Approximate values: calculated results with some random noise added.

Within the approximate hybrid DFT (HSE06) approximation, the segregation energy E_seg from the In0.25Ga0.75As interior for substitutional Sb on the As site at the In0.25Ga0.75As/GaAs(001) interface (1.56×10¹⁴ per cm²) takes the value about 0.00 eV.
In the approximate DFT (r2SCAN) description of the complex formed by La replacing Al and F replacing O in α-Al2O3, the ΔE relative to the closest pair (lowest found, q = +1, d = 4.33 Å) is about 0.54 eV.
For the complex formed by In replacing Zn and F replacing O in B4 ZnO, we find the approximate DFT (r2SCAN) ΔE relative to the closest pair (lowest found, q = +2, d = 3.79 Å) to be -0.14 eV.
According to approximate hybrid DFT (HSE06), the (0/−1) acceptor level below the conduction band for the complex formed by a Cu interstitial defect and C replacing O in monoclinic HfO2 (remark: a level of C_O–Cu_i may be missing) equals 2.49 eV.
